Machine-learning estimates, not calculations

We ran surrogate r2SCAN+rVV10 on Pmmn RuB2 (110) on a Cmc21 Bi2SiO5 (110) substrate (remark: this method failed a lab check: work of separation) and found that its work of separation is 1.81 J/m².
We ran surrogate r2SCAN+rVV10 on Pnma BaCu2Se2 (100) on an I4/mmm K2UO4 (001) substrate and found that its work of separation is 0.72 J/m².
When Pm-3m YPd3 (100) on a Pbcm TlF (100) substrate is calculated with surrogate r2SCAN+rVV10 (remark: this method failed a lab check: work of separation), the work of separation is 1.09 J/m².
We ran surrogate r2SCAN+rVV10 on Pm-3m ScPt3 (100) on a P63/mmc Zn (0001) substrate and found that its work of separation is 3.17 J/m².
When P213 RhSi (110) on an I-43m Pd16S7 (110) substrate is calculated with surrogate r2SCAN+rVV10, the work of separation is 3.15 J/m².
When I-42d CuAlTe2(110) on Pm-3m BaSnO3(110) is calculated with surrogate r2SCAN+rVV10, the work of separation is 1.66 J/m².
We ran surrogate r2SCAN+rVV10 on Fm-3m Pt(110) on Pm-3m CsPbBr3(110) (remark: this method failed a lab check: work of separation) and found that its work of separation is 1.06 J/m².
When Fd-3m Ge (100) on a Pm-3m CsPbCl3 (100) substrate is calculated with surrogate r2SCAN+rVV10, the work of separation is 0.4 J/m².
We ran surrogate r2SCAN+rVV10 on P63mc PbI2 (0001) [4H polytype] on a P-3m1 Mg3Sb2 (0001) substrate and found that its work of separation is 0.3 J/m².
We ran surrogate r2SCAN+rVV10 on Pm-3m Ti3AlC (110) on a Cmcm YSi (010) substrate and found that its work of separation is 3.28 J/m².
When I4/mmm TiAl3 (001) on an I-42d ZnGeP2 (100) substrate is calculated with surrogate r2SCAN+rVV10 (remark: this method failed a lab check: work of separation), the work of separation is 2.48 J/m².
We ran surrogate r2SCAN+rVV10 on Pm-3m Cu3Au(100) on Ima2 Ca2Al2O5(110) (remark: this method failed a lab check: work of separation) and found that its work of separation is 1.29 J/m².